README: all listed values are machine-learned estimates of what the stated method would give and should not be cited as calculations or measurements. Some random noise has been added.

Evaluating the trapping energy (energy released when the neutral cluster binds one more neutral interstitial) for one C atom in an interstitial position held at a vacancy whose nearest neighbours include one S in Ge (Fd-3m) with ML-predicted HSE06 gives 3.5 eV.
In the case of one C atom in an interstitial position trapped by a cluster of four B substituted next to a vacancy in silicon (remark: all defects neutral), the stepwise interstitial binding energy from ML-predicted HSE06 is 2.56 eV.
ML-predicted HSE06 | Nb substituting for Ge as a nearest neighbour of the Mn_Si substitutional defect in SiGe, ordered as zinc blende (the real alloy is random) | binding energy (energy released when two neutral defects form a neutral pair) | 2.67 eV
With the ML-predicted HSE06 functional, the overall binding energy for a vacancy decorated with one Mg and one P on adjacent substitutional sites in Ge (remark: all defects neutral) works out to 3.1 eV.
Evaluating the pair binding energy (neutral charge states, negative if unbound) for the S_Ge substitutional defect with the B-on-Ge substitution as its nearest neighbour in SiGe, ordered as zinc blende (the real alloy is random) with ML-predicted HSE06 gives about 1.2 eV.
According to ML-predicted HSE06, the association energy (energy released on pairing, with all species neutral) for a defect pair in Ge with Ca at a site normally held by Ge next to one Na atom in an interstitial position equals about 1.7 eV.
For a system consisting of SiGe, ordered as zinc blende (the real alloy is random) with substitutional B on the Ge site sitting right next to an interstitial Sc atom, the ML-predicted HSE06 pairing energy (isolated neutral defects minus neutral pair, positive if bound) is 1.5 eV.
The ML-predicted HSE06 data give the stepwise interstitial binding energy for the defect in Ge made by adding one Cu atom in an interstitial position to a vacant site bordered by four As in substitutional positions (remark: all defects neutral) as about 3.0 eV.
ML-predicted HSE06 puts the interstitial-to-cluster binding energy for the Al interstitial bound to the Se2V complex in silicon (remark: all defects neutral) at about 3.7 eV.
With ML-predicted HSE06, the overall binding energy for a vacancy with three Be and one S on neighbouring lattice sites in germanium (remark: all defects neutral) is 4.4 eV.
[ML-predicted HSE06] The total binding energy (neutral cluster relative to all its separate neutral parts, positive if bound) for the vacancy-centred AlSn3V cluster in Ge (Fd-3m) is 2.0 eV.
With exchange and correlation described by ML-predicted HSE06, the overall cluster binding energy (all species neutral, positive when more stable than the fully separated parts) for a cluster of two Ge and two P substituted next to a vacancy in silicon is about 4.25 eV.
ML-predicted HSE06 puts the pair binding energy (energy of the isolated neutral defects minus that of the neutral pair) for an interstitial N atom adjacent to substitutional Bi on the Ge site in SiGe, ordered as zinc blende (the real alloy is random) at 0.9 eV.
